Output of a DFT surrogate for possibly hypothetical materials (not simulated directly).

monolayer GaSe on Sn(100) by ML-r2SCAN+rVV10 -> unrelaxed work of separation 0.32 J/m²
LiTi3Fe4N5 (Pm), neutral N vacancy, N-rich by ML-DFT-r2SCAN -> formation energy 1.78 eV
calcium magnesium silicide (Pnma, No. 62), Li dopant on a Ca site (Li(Ca)) by ML-DFT-HSE06 (remark: further charges may be stable) -> transition level above valence band (0/-1) 0.00 eV
C9H5O5Re (P-1, No. 2), O vacancy (V(O)) by ML-DFT-HSE06 (remark: further charges may be stable) -> transition level above valence band (+1/0) 1.19 eV
intermetallic ScAgAl5 (P4/mmm, No. 123), Sc vacancy (V(Sc)) diffusion, path: the easiest by ML-r2SCAN on a learned potential's paths -> migration barrier 2.13 eV
IrSn2 on 3C-SiC(001) by ML-r2SCAN with HSE06 band edges (remark: this method failed a lab check) -> electron barrier 0.75 eV
Se57Si30Ta13 glass by ML-r2SCAN+rVV10 (remark: a learned potential made the glass) -> Young's modulus 24.5 GPa
intermetallic MgAu2(131) surface (Cmcm, No. 63) by ML-r2SCAN+rVV10 -> work function 4.47 eV
CaCrO4 (101) covered by RbNdS2 (10-14) by ML-r2SCAN+rVV10 (remark: this method failed a lab check) -> work of separation 0.65 J/m²
Rh2Sn/ZnO (0001) contact by ML-r2SCAN with HSE06 band edges (remark: this method failed a lab check) -> electron barrier -0.04 eV
Al (111)/ZrO2 (101) (tetragonal zirconia structure) by ML-r2SCAN+rVV10 with HSE06 band edges -> electron barrier 1.24 eV
In2Co4As3N3(010) surface (Imm2, No. 44) by ML-DFT-r2SCAN -> work function 4.69 eV
ZnAg (P4/mmm), (102) surface by ML-DFT-r2SCAN -> work function 4.45 eV
CaBe4CN2(102) surface (P4/mmm, No. 123) by ML-DFT-r2SCAN -> ionization potential 3.42 eV
WNi12Si3 (tungsten nickel silicide) (P4/mmm, No. 123) by ML-DFT-r2SCAN -> plasma frequency 2.41 eV
cubic HfO2 (110)/Ba5Ta4O15 (0001) stack by ML-r2SCAN+rVV10 with HSE06 band edges -> valence offset (film less substrate) 1.12 eV